# Approximate values from a learned model

K3Y11Ga2S12 (potassium yttrium gallium sulfide) (P6_3/mmc, hexagonal) by ML-HSE06 => predicted band gap 0.0 eV